formula, theory, remark, material density [g/cm^3]
"amorphous Si–Mg–O–N (28.9 at.% Si, 13 at.% Mg, 33.2 at.% O and 25 at.% N)", ML-r2SCAN+rVV10, a learned potential made the glass, 2.83